Estimates for ideal, clean interfaces

| Formula | Theory | Remark | Result |
|---|---|---|---|
| InGaO<sub>3</sub>(0001) (P6<sub>3</sub>/mmc) covered by Cu(111) (Fm-3m) | surrogate r2SCAN+rVV10 | this method failed a lab check: work of separation | separation work 1.1 J m⁻² |
| Al<sub>3</sub>Sc(111) on a CoSi<sub>2</sub>(111) substrate | surrogate r2SCAN+rVV10 | this method has passed no lab check, and failed one on pairs that react | ideal work of separation (W<sub>sep</sub>) 2.7 J m⁻² |
| Pa(101) (I4/mmm) covered by Hf<sub>3</sub>AlN(001) (Cmcm) | surrogate r2SCAN+rVV10 | - | separation work 3.5 J m⁻² |
| P63mc CdSe(10-10) on Pnma SrCaGe(001) | surrogate r2SCAN+rVV10 | - | separation work 1.1 J m⁻² |
| P4/mmm MnPt(101) on Pmmn RuB2(001) | surrogate r2SCAN+rVV10 | - | separation work 3.7 J m⁻² |
| InTe(100) (Fm-3m) covered by Sn(101) (I4<sub>1</sub>/amd) | surrogate r2SCAN+rVV10 | - | separation work 0.8 J m⁻² |
| W(110) on LaGaO3(120) (orthorhombic perovskite structure) | surrogate r2SCAN+rVV10 | this method failed a lab check: a work of adhesion's change between two substrates | ideal work of separation (W<sub>sep</sub>) 2.1 J m⁻² |
| Sr<sub>3</sub>As<sub>4</sub>(010) (Fdd2) covered by Ba<sub>2</sub>Bi<sub>2</sub>O<sub>5</sub>(10-1) (P2<sub>1</sub>/c) | surrogate r2SCAN+rVV10 | - | separation work 0.8 J m⁻² |
| BaS<sub>3</sub>(001) (P-42<sub>1</sub>m) covered by Ga<sub>3</sub>PO<sub>7</sub>(11-20) (R3m) | surrogate r2SCAN+rVV10 | - | separation work 0.9 J m⁻² |
| CuAu(101) on W2B(101) (CuAl2 structure) | surrogate r2SCAN+rVV10 | this method has passed no lab check, and failed one on pairs that react | ideal work of separation (W<sub>sep</sub>) 3.5 J m⁻² |
| MoP(0001) (P-6m2) covered by Ta<sub>5</sub>B<sub>6</sub>(010) (Cmmm) | surrogate r2SCAN+rVV10 | - | separation work 6.6 J m⁻² |
| P4mm PbTiO3(100) on P-4m2 InGaP2(001) [zincblende (100)] | surrogate r2SCAN+rVV10 | - | separation work 1.3 J m⁻² |
| GaPO<sub>4</sub>(10-10) (P3<sub>1</sub>21) covered by BaTiO<sub>3</sub>(210) (P4mm) | surrogate r2SCAN+rVV10 | - | separation work 0.9 J m⁻² |
| Rh(001) on a VC(001) substrate | surrogate r2SCAN+rVV10 | this method has passed no lab check, and failed one on pairs that react | ideal work of separation (W<sub>sep</sub>) 3.8 J m⁻² |
| PtS(110) (P4<sub>2</sub>/mmc) covered by CaSc<sub>2</sub>O<sub>4</sub>(001) (Pnma) | surrogate r2SCAN+rVV10 | - | separation work 1.4 J m⁻² |
| Sb<sub>2</sub>Te<sub>3</sub>(0001) (R-3m) covered by PbS(111) (Fm-3m) | surrogate r2SCAN+rVV10 | - | separation work 0.3 J m⁻² |
| Li<sub>2</sub>S(110) (Fm-3m) covered by PdHg(110) (P4/mmm) | surrogate r2SCAN+rVV10 | this method failed a lab check: work of separation | separation work 0.7 J m⁻² |
| Nb<sub>3</sub>Si<sub>2</sub>(100) (P4/mbm) covered by TaN(100) (Fm-3m) | surrogate r2SCAN+rVV10 | - | separation work 3.2 J m⁻² |
| Ag(111) on a Ti-terminated Ti<sub>2</sub>SnC(0001) substrate | surrogate r2SCAN+rVV10 | this method has passed no lab check, and failed one on pairs that react | ideal work of separation (W<sub>sep</sub>) 3.3 J m⁻² |
| Ti<sub>3</sub>AlN(100) (Pm-3m) covered by ScPt<sub>3</sub>(111) (Pm-3m) | surrogate r2SCAN+rVV10 | - | separation work 3.9 J m⁻² |
| Ca(111) on a MoN(10−11) substrate | surrogate r2SCAN+rVV10 | this method has passed no lab check, and failed one on pairs that react | ideal work of separation (W<sub>sep</sub>) 2.7 J m⁻² |
| NdTe(100) (Fm-3m) covered by ZrB<sub>2</sub>(11-20) (P6/mmm) | surrogate r2SCAN+rVV10 | - | separation work 1.9 J m⁻² |
| Tl(0001) on a Zr-terminated CaZrO<sub>3</sub>(010) substrate | surrogate r2SCAN+rVV10 | this method failed a lab check: a work of adhesion's change between two substrates | ideal work of separation (W<sub>sep</sub>) 0.6 J m⁻² |
| KI(100) (Fm-3m) covered by ScAlN<sub>2</sub>(110) (Pmc2<sub>1</sub>) [wurtzite (10-10)] | surrogate r2SCAN+rVV10 | - | separation work 0.8 J m⁻² |
| Ca(001) on TiB(101) (FeB structure) | surrogate r2SCAN+rVV10 | this method has passed no lab check, and failed one on pairs that react | ideal work of separation (W<sub>sep</sub>) 2.2 J m⁻² |
| CuZn(110) on a NaTaO<sub>3</sub>(120) substrate | surrogate r2SCAN+rVV10 | this method failed a lab check: a work of adhesion's change between two substrates | ideal work of separation (W<sub>sep</sub>) 0.6 J m⁻² |
| Cu<sub>3</sub>TaSe<sub>4</sub>(110) (P-43m) covered by TaN(11-20) (P-6m2) | surrogate r2SCAN+rVV10 | this method failed a lab check: work of separation | separation work 1.6 J m⁻² |
| SrF<sub>2</sub>(111) (Fm-3m) covered by SnO<sub>2</sub>(101) (P4<sub>2</sub>/mnm) | surrogate r2SCAN+rVV10 | - | separation work 1.3 J m⁻² |
| RuAl(110) on In2O3(0001) (corundum structure) | surrogate r2SCAN+rVV10 | this method failed a lab check: a work of adhesion's change between two substrates | ideal work of separation (W<sub>sep</sub>) 1.7 J m⁻² |
| TiSb<sub>2</sub>(112) (I4/mcm) covered by TaSb<sub>2</sub>(20-1) (C2/m) | surrogate r2SCAN+rVV10 | - | separation work 1.2 J m⁻² |
| P6/mmm AlB2(10-12) on R-3m CsICl2(10-11) | surrogate r2SCAN+rVV10 | this method failed a lab check: work of separation | separation work 1.5 J m⁻² |
| PtIn<sub>2</sub>(110) (Fm-3m) covered by Pd<sub>3</sub>S(110) (Cmcm) | surrogate r2SCAN+rVV10 | - | separation work 2.5 J m⁻² |